## La$_3$Mg$_2$Ga intermetallic [P-3m1]
ML-r²SCAN results
B$_0$: 39.5 GPa

## α-In$_2$Se$_3$ monolayer (tetrahedral In down)/W(111) interface
ML-r2SCAN+rVV10 with HSE06 band edges results
remark: this method failed a lab check
E$_c$ − E$_F$ at the interface: 0.38 eV

## Ge$_2$H$_5$ClGa [Pbca]
ML-r2SCAN+rVV10 results
effective mass of holes: 1.83 m₀

## a-(HfO$_2$)$_{0.46}$(TiO$_2$)$_{0.34}$(GeO$_2$)$_{0.2}$
ML-r2SCAN with HSE06's shift results
remark: a learned potential made the glass; this method failed a lab check
predicted Tauc optical gap: 4.34 eV

## thorium osmium silicide (ThOsSi$_3$) [I4mm], (001) face
ML-r²SCAN results
surface energy: 1.70 J/m^2

## TbMn$_2$ intermetallic [P-42m], (100) face
ML-r²SCAN results
electron work function: 3.27 eV

## amorphous Zn0.7Al0.3O1.15 on GaN
ML-r2SCAN with hybrid band edges results
remark: a learned potential made the glass; this method failed a lab check
conduction-edge offset (barrier for electrons): 0.31 eV

## Ni$_{56}$La$_{25}$Ta$_{19}$ amorphous alloy (at.%)
ML-r²SCAN results
remark: a learned potential made the glass
formation energy per atom: -0.15 eV per atom

## orthorhombic Al$_4$CO$_4$(010)/cuprite Cu$_2$O(111) stack, fit 2
ML-r2SCAN+rVV10 results
remark: this method failed a lab check
work per unit area to separate the interface into two free surfaces: 1.49 J/m^2

## C$_9$H$_9$ClN$_4$O [P-1], Rh at the O position
ML-DD-RSH-CAM results
remark: further charges may be stable
(0/1−) thermodynamic transition level above the valence band edge: 3.85 eV

## MoAlMn$_3$Ra$_2$As$_{10}$ [P-4m2]
ML-r2SCAN+rVV10 results
intraband plasma frequency: 2.24 eV

## Ti$_6$Nb$_9$Pd$_5$ intermetallic [P-62m]
ML-r²SCAN results
remark: without LO-TO splitting
highest optical phonon frequency at Γ: 292 cm-1

## SnZnCuLiSe$_4$ [I-4], S at the Se position, in the growth that favours it most
ML-r2SCAN+rVV10 with HSE06 band edges results
remark: further charges may be stable
defect formation energy at mid-gap: 0.13 eV

## a-Si$_{36}$Te$_{42}$Se$_6$S$_{16}$ (at.%)
ML-r2SCAN+rVV10 results
remark: a learned potential made the glass
formation energy per atom: -0.15 eV per atom

## Ba$_7$Cu$_3$PtAu$_3$ intermetallic [P4$_2$/mcm]
ML-r²SCAN results
intraband plasma frequency: 3.14 eV

## amorphous SiO$_2$/HfO$_2$ with a mixed-oxide dipole layer (75% Zr, 25% La)
ML-r²SCAN results
remark: a learned potential made the glass; this method failed a lab check; the HfO2 is largely crystalline
threshold voltage shift: -0.257 V